Estimates for ideal, clean interfaces

| crystal | functional | remark | interfacial work of separation [J m⁻²] |
|---|---|---|---|
| FeNi3 (100) on Bi (01-15) | ML-predicted r2SCAN+rVV10 | - | 2.17 |
| Nb5Te4 (100) on PbF2 (111) | ML-predicted r2SCAN+rVV10 | this method failed a lab check: work of separation | 0.51 |